Estimates from a network trained on simulations for known or invented materials (not calculations)

When STiPt<sub>2</sub> [P-1, triclinic] is calculated with ML-r²SCAN, the Young's modulus is 134 GPa.

We ran ML-r2SCAN+U shifted to the HSE06 gap on Ca<sub>3</sub>Co(SeO<sub>3</sub>)<sub>4</sub> [I4<sub>1</sub>/a, tetragonal] and found that its estimated onset above band gap is 0.199 eV.

We ran ML-r2SCAN+U on Fr<sub>2</sub>MnTe<sub>3</sub>O<sub>11</sub> [R-3c, rhombohedral] and found that its Debye temperature of the mean phonon frequency is 645 K.

When ZrH<sub>2</sub>Te [R3m, rhombohedral] is calculated with ML-r2SCAN shifted to the HSE06 gap, the refractive index at 589 nm (across c) is 3.32.

When NiSm2O4 [P21] (at 300 K) is calculated with ML-r²SCAN, the lattice thermal diffusivity is 1.16 mm²/s.

When CuIn<sub>2</sub>PSe<sub>2</sub> [I-4m2, tetragonal] (T = 300 K) is calculated with ML-r2SCAN+rVV10, the lattice thermal diffusivity is 5.6 mm²/s.

We ran ML-r²SCAN on BaNd2CuO5 [P4/mbm] (at 300 K) and found that its median free path (heat carriers) is 18.7 nm.

When orthorhombic AGSe is calculated with ML-r²SCAN, the largest harvesting figure is 0.77 GPa.

We ran ML-r2SCAN+rVV10 on intermetallic Sc<sub>3</sub>Bi [P2<sub>1</sub>/m, monoclinic] and found that its estimated band gap with spin-orbit coupling is 0.00 eV.

When R-3c AlF3(10-14) on Pnma Sb2Se3(100), fit 2 is calculated with ML-r2SCAN+rVV10 with HSE06 band edges, the conduction offset (film less substrate) is 2.78 eV.

We ran ML-r2SCAN+SOC on RbAc<sub>2</sub>Cd<sub>2</sub>TeF<sub>11</sub> [P-1, triclinic] and found that its valence spin splitting is 0.00 meV.

We ran ML-r²SCAN on the niobium tungsten cobalt boride Nb<sub>2</sub>WCo<sub>5</sub>B<sub>2</sub> [P4/mbm, tetragonal] and found that its width of hyperbolic range is 0.000 eV.